Neural-network predictions for materials that may not exist (not calculations):

Calculations on Ba2Li8NiSnPt2 [C2] with ML-r²SCAN yield an E_form of -0.38 eV per atom.